compound, space group, case, theory, remark, result
Hf3Zr3Mn2, Cmmm, -, ML-r2SCAN meta-GGA, -, electron-phonon resistivity at 300 K 86 micro-ohm cm
NbC(100)–GeS monolayer interface, -, -, ML-r2SCAN+rVV10, -, unrelaxed W_sep 0.8 J/m2
HgMgSi2As4, No. 82, "v_{Mg}, in the growth that favours it most", ML-r2SCAN with HSE06 band edges, further charges may be stable, midgap formation energy 1.2 eV
Sn2Mo4C3, No. 164, -, ML-r2SCAN meta-GGA, -, predicted band gap 0.0 eV
a-Se73As21Ge6, -, -, ML-HSE06 hybrid DFT, a learned potential made the glass, predicted electronic band gap ignoring tail states 2.2 eV
SnGaMg2Ba, No. 44, -, ML-r2SCAN meta-GGA, -, bare plasma frequency ωpl 3.4 eV
a-As31Se29Te28Ge12, -, -, ML-r2SCAN+D3, a learned potential made the glass, ΔE_form 0.0 eV/atom
monolayer ZrS2 on Nb(110), -, -, ML-r2SCAN+rVV10 with HSE06 band edges, this method failed a lab check, Schottky barrier Φn 0.6 eV
ZrZnO3, No. 148, Nb_{Zr}, ML-HSE06 hybrid DFT, further charges may be stable, trap level Et − Ev (+/0) 4.2 eV
NbTa2O3F9, No. 9, -, ML-r2SCAN meta-GGA, -, static k value 11
In2Ti3Tm4Y2Si8(01-12), No. 164, -, ML-r2SCAN meta-GGA, -, work function 3.9 eV
TlKRb2F6, No. 225, -, ML-HSE06 hybrid DFT, -, predicted band gap 5.8 eV